Estimated by a model fitted to DFT

formula  space group  case  theory  remark  result
In2O3  Ia-3  substitutional W on the In sublattice diffusing with a In vacancy carrying total charge 0, bixbyite  ML-predicted r2SCAN  -  migration energy 3.34 eV
CuAu-I ordered InGaAs2  -  Ca on In's site next to Mg on In's site, an ordered alloy  ML-HSE06  shallow levels aren't counted  -1/-2 thermodynamic level (from VBM) 0.2 eV
monoclinic ZrO2  P21/c  nearest-neighbour pair of Ga at a site normally held by Zr and C at an interstitial site  ML-predicted HSE06  -  charge-neutral pair binding energy 3.67 eV
monoclinic HfO2  -  first-neighbour pair formed by Ag occupying one Hf site and the V_O defect  estimated HSE06  -  complex binding energy for total charge -3 1.36 eV
GaN  P63mc  O migration by the interstitial mechanism, wurtzite, charge +2  ML-predicted r2SCAN  -  migration barrier 1.94 eV
Si-I  -  Ag on Si's site next to interstitial Li  ML-estimated HSE06  shallow levels aren't counted  transition level for 0/-1 relative to the VBM 0.77 eV
rhombohedral LaAlO3  -  C-on-O substitution paired with the Li interstitial at nearest-neighbour distance  ML-predicted HSE06  -  energy lowering upon pairing, C_O(-2) + Li_i(+1) → C_O–Li_i(-1) 0.76 eV
alpha-quartz GeO2  P3121  Fe on Ge's site next to N on O's site  ML-predicted HSE06  shallow levels aren't counted  thermodynamic -1/-2 level above the valence band 5.07 eV
zinc-blende GaAs  -  Be on Ga's site next to interstitial Cu  ML-predicted HSE06  -  binding energy for E_F pinned at the conduction band's bottom 0.53 eV
4H-SiC  -  empty Si lattice site paired with one Cu atom in an interstitial position at nearest-neighbour distance  ML-HSE06  -  binding energy (positive if they attract) (Fermi level at the conduction band's bottom) 3.62 eV
wurtzite AlN  P63mc  Al vacancy paired with a N atom at an interstitial site  estimated HSE06  shallow levels aren't counted  energy of the +2/+1 transition above the valence band top 1.03 eV
zinc-blende GaSb  -  single C atom replacing Ga adjacent to B occupying one Ga site  ML-estimated HSE06  shallow levels aren't counted  location of ε(+1/-1) above the valence band edge 0.61 eV
α-quartz SiO2  P3221  Hf_Si-S_O complex  ML-estimated HSE06  shallow levels aren't counted  transition level above valence band (0/-2) 7.26 eV
β-Ga2O3  -  In on Ga's site next to Li on Ga's site  surrogate HSE06  shallow levels aren't counted  ε(+1/0) referenced to the valence band edge 1.05 eV
A-type La2O3  -  interstitial Ni atom as a nearest neighbour of H at an interstitial site  ML-estimated HSE06  -  fixed-charge binding energy (q = -2) 0.15 eV
sinoite (Si2N2O)  -  Se substituting for O adjacent to Al substituting for Si  ML-estimated HSE06  -  binding energy (positive if they attract) (Al_Si(0) + Se_O(+1) → Al_Si–Se_O(+1)) 1.87 eV
zinc-blende InP  -  As_In substitutional defect adjacent to C substituting for P  ML-estimated HSE06  shallow levels aren't counted  (0/-1) level measured from the valence band maximum 1.21 eV
zinc-blende ZnS  -  extra Cl atom between lattice sites in the first coordination shell of Be on the Zn sublattice  ML-predicted HSE06  -  binding energy of the neutral pair 0.55 eV
rock-salt MgO  -  Nb on Mg's site next to Y on Mg's site  ML-HSE06  shallow levels aren't counted  transition level above valence band (+4/+3) 2.07 eV
Al2O3  R-3c  silver migration by the interstitial mechanism, corundum, charge 0  ML-estimated r2SCAN  -  migration enthalpy 1.3 eV
ZnSe  F-43m  F_Se–V_Se complex carrying total charge +3, zinc-blende  surrogate r2SCAN  -  hopping barrier for long-range diffusion 1.59 eV
germanium  -  In_Ge-Cl_i complex  estimated HSE06  -  energy gain upon In_Ge(-1) + Cl_i(+1) → In_Ge–Cl_i(0) 0.59 eV
zinc-blende AlAs  F-43m  substitutional Si on the Al sublattice beside a Sb_Al substitution  surrogate HSE06  -  binding energy (positive if they attract) (between neutral defects) 0.2 eV
SnO2  -  substitutional As on the O sublattice diffusing with a O vacancy [-1], rutile  ML-predicted HSE06  -  migration barrier 3.29 eV